At the ML-HSE06 on a learned potential's paths level, Ca migration by the vacancy mechanism in Ca2SeS in P4/nmm (charge: 3, path: the easiest) shows a migration barrier of 1.37 eV.
According to ML-DFT (r2SCAN), a dilute Zr solute in Pd in Fm-3m has a heat of solution from its element of -3.67 eV.
At the ML-r2SCAN+rVV10 level, monoclinic Sn2 Te5 Zn3 in No. 8 shows an estimated band gap of 0.55 eV.
At the ML-DFT (r2SCAN) level, Ag$_{20}$Se$_{43}$Si$_{28}$Te$_{9}$ glass (remark: a learned potential made the glass) shows a static dielectric constant of 13.2.
According to ML-DFT (r2SCAN), the a-HfSiO$_{4}$–N interface (remark: a learned potential made the glass; this method failed a lab check) has an effective work function of 4.38 eV.
According to ML-r2SCAN+rVV10, the (010) face of monoclinic Rh2 Ru1 S4 in No. 12 has a work function of 5.22 eV.
According to ML-DFT (r2SCAN), hexagonal Ba5 Br1 O15 Re3 in No. 185 (remark: without LO-TO splitting) has a highest zone-center phonon of 935 cm⁻¹.
According to ML-r2SCAN+rVV10, a monoclinic SrSiO$_{3}$ (10$\bar{1}$)/orthorhombic Sr$_{2}$SnS$_{4}$ (100) junction (remark: this method failed a lab check) has a work of separation of 0.71 J/m².